ML-r²SCAN+rVV10 with HSE06 band edges predicts that Ir (001) bonded to Li3PO4 (010) (lithiophosphate type) has a Schottky barrier Φ_n of 4.58 eV. ML-DFT (r2SCAN) predicts that the W3Ta/amorphous SiO2 interface (remark: a learned potential made the glass; this method failed a lab check) has an effective work function of 4.11 eV. ML-DFT (r2SCAN) predicts that a (010) slab of Li5BiS4 (Immm) has a γ_surf of 0.32 J/m². ML-HSE06, on the structure from r²SCAN+U predicts that Ta2NbO6 (P4_2/mnm) has an optical permittivity ε_opt of 7.42. ML-DFT (r2SCAN) predicts that a (21-1) slab of LuZr2TaO8 (P-1) has a VBM depth below vacuum of 6.98 eV. ML-DFT (r2SCAN) gives V2GeSi3 (P4/mmm) a modulus of rigidity (G) of 126 GPa. ML-r²SCAN+rVV10 with HSE06 band edges predicts that Ni (111) bonded to C (111) (diamond structure) has a Schottky barrier Φ_n of 3.97 eV. ML-r²SCAN+rVV10 predicts that a-W–La–Hf–K–O (13.6 at.% W, 6.6 at.% La, 6.6 at.% Hf, 6.3 at.% K and 66.9 at.% O) (remark: a learned potential made the glass) has a per-atom formation energy of -2.88 eV per atom. ML-G0W0 with spin-orbit coupling gives MgHg2Se3 (Cc) a predicted E_gap of 1.04 eV. ML-DD-RSH-CAM predicts that Zr on Ho's site in LaHo3Se6 (P21/m) (remark: further charges may be stable; 4f levels left out) has an ε(0/+) − E_v of 1.55 eV. ML-DFT (r2SCAN) predicts that Y2Ni2Hg (Cmmm) has a predicted E_gap of 0.00 eV. ML-r²SCAN with HSE06 band edges predicts that TaNi on Ga2AsSb(001) (remark: this method failed a lab check) has a Schottky barrier Φ_n of 0.16 eV. ML-DFT (r2SCAN) predicts that KBaP3O9·3H2O (P-1) has an electron band mass of 0.53 m_0. ML-r²SCAN+rVV10 gives Fm-3m PbS(110) on I-42d CuInS2(110) (remark: this method failed a lab check) a work of separation of 0.75 J/m². ML-hybrid DFT (HSE06) gives In6Ga7BiP14 (R3) an optical permittivity ε_opt of 10.2. ML-DFT (r2SCAN) gives a-Si:H (92 at.% Si and 8 at.% H, mass density 2.312 g cm⁻³) (remark: a learned potential made the glass) a dielectric constant κ (static) of 16.2. ML-r²SCAN+rVV10 and HSE06 gives C4H4CuN4O6 (Pmna) a total (electronic + ionic) dielectric constant of 4.27. ML-r²SCAN+U+rVV10 gives BaSr2Ni3O6 (F-43m) a B_0 of 104 GPa. ML-r²SCAN+rVV10 predicts that trigonal SiTe2 (0001) on top of cubic GeTe (100) (remark: this method failed a lab check) has a work of separation of 0.36 J/m². ML-DFT (r2SCAN) predicts that Lu10Fe4O3 (I4/mmm) has a B_0 of 91 GPa. ML-DFT (r2SCAN) predicts that Ca3Pd12Sb (P4/mmm) has a predicted E_gap of 0.00 eV. ML-DFT (r2SCAN) gives Ba2FeZn2P2O2 (I4/mmm) an average linear thermal expansion coefficient at 300 K of 14.4 10⁻⁶/K. ML-DFT (r2SCAN) predicts that a-WBPN (atomic ratio W:B:P:N = 4:17:18:61) (remark: a learned potential made the glass; the modulus is about 15% above a fully relaxed glass's) has a Young modulus of 144 GPa. ML-DFT (r2SCAN) predicts that amorphous Mg55Si45 oxynitride with 12% N (remark: a learned potential made the glass) has a ΔE_form of -2.68 eV per atom. ML-DFT (r2SCAN) gives Hf4Sc13B2O2 (Fm-3m) a B_0 of 88 GPa. ML-r²SCAN+rVV10 predicts that CsNa2HgCl5 (P-1) has an electron band mass of 0.76 m_0. ML-r²SCAN+rVV10 predicts that rutile IrO2 (110) on top of tetragonal SmSF (001) (remark: this method failed a lab check) has a work of separation of 1.44 J/m². ML-DFT (r2SCAN) gives Al15Ge7Ru15 (P4/mmm) a predicted E_gap of 0.00 eV. ML-DFT (r2SCAN) gives a (11-20) slab of Zn5Nb2Mo5 (P31m) a γ_surf of 2.24 J/m². ML-hybrid DFT (HSE06) gives K2PbO3 (Pnma) a predicted E_gap of 2.67 eV. ML-DFT (r2SCAN) predicts that Ni7PdSn8 (P-1) has a formation enthalpy of -0.22 eV per atom. ML-DFT (r2SCAN) predicts that ScIr2As2 (P21212) has a modulus of rigidity (G) of 56 GPa.